Approximate values: calculated results with some random noise added.

For the binding energy (positive if they attract) (between neutral defects) for a defect pair of a substitutional In impurity at the Cd site and a substitutional Na impurity at the Cd site in cadmium telluride, the approximate HSE06 value is about 1.3 eV.
The segregation energy (from the interior of Ge) for Cl as an interstitial at the interface of GaAs on Ge(001) (1.55×10¹⁴ per cm²) (remark: another sort of site lies lower), according to approximate r2SCAN, is about -0.16 eV.
The short answer is that the approximate r2SCAN+rVV10 work of separation for MoN(10-10) (P63mc) deposited on SiGe(110) (F-43m) (remark: this method failed a lab check: work of separation) is about 2.91 J/m².
Modelling F on O's site next to F on O's site in HfZrO4 (Pc, an ordered alloy) with approximate r2SCAN, one finds that the lowest energy found relative to the nearest pair (charge +2, 4.79 Å apart) is about -0.19 eV.
Based on approximate HSE06 with spin–orbit coupling, the electron barrier from the first layer into the second for an In0.0625Al0.0625Ga0.875N/GaN heterostructure, (0001) orientation, at the in-plane lattice constant of GaN is estimated at about 0.2 eV.
The predicted binding energy (positive if they attract) (Fermi level at the valence band's top) for a defect pair of a substitutional S impurity at the C site and a Si monovacancy in 4H-silicon carbide (remark: S_C–v_Si can rearrange into a lower defect; v_Si can rearrange into a lower defect), using approximate HSE06, is about 2.2 eV.
When a substitutional Sr impurity at the La site in A-type lanthanum oxide is treated with approximate HSE06, the transition level below conduction band (0/-1) is about 5.15 eV.
The approximate HSE06 prediction for the binding energy (positive if they attract) (Ge_Y(+1) + Zr_Y(+1) → Ge_Y–Zr_Y(+2)) of a defect pair of a substitutional Ge impurity at the Y site and a substitutional Zr impurity at the Y site in cubic yttrium oxide is -0.14 eV.
Approximate HSE06 puts the migration barrier (at least along [1 0 -1]) for migration of the Al interstitial in silicon (q=+1) at 1.9 eV.
The approximate r2SCAN data give the migration barrier (in all three dimensions) for Ta migration by the interstitial mechanism in Ge (Fd-3m, diamond-cubic, charge +2, unpaired electrons: 3) as about 1.2 eV.
We report the approximate r2SCAN transition level above valence band (+1/0) for a defect pair of a substitutional C impurity at the Al site and a substitutional Y impurity at the Al site in alpha-alumina as about 4.03 eV.
The approximate HSE06 binding energy (positive if they attract) (Fermi level at mid-gap) for a defect pair of a substitutional Al impurity at the In site and a substitutional Si impurity at the In site in cubic indium oxide is about 0.17 eV.
The value we adopt for the approximate HSE06 transition level above valence band (+3/+2) of P on Si's site next to S on C's site in 4H-SiC (P63mc) is about 1.38 eV.
For Si0.5Ge0.5 on (001) Si with Sb substitution for either Ge or Si at the interface (1.69×10¹⁴ per cm²) (remark: the alloy is an ordered stand-in), the approximate r2SCAN segregation energy (from the interior of Si) is 0.07 eV.
The approximate HSE06 metastable transition level above valence band (+1/0) for a defect pair of a substitutional Ge impurity at the In site and a substitutional N impurity at the O site in bixbyite indium oxide is about 1.40 eV.
Within the approximate r2SCAN approximation, the migration barrier (in all three dimensions) for Mo migration by the vacancy mechanism in Au (Fm-3m, fcc, on Au's site, paired with a vacancy of Au) takes the value 1.54 eV.
The predicted energy relative to the main interface site (in place of As, in the first atomic layer of In0.25Ga0.75As) for Te substituting for As at the In0.25Ga0.75As/GaAs(001) heterointerface (1.56×10¹⁴ per cm²), using approximate HSE06, is about 0.0 eV.
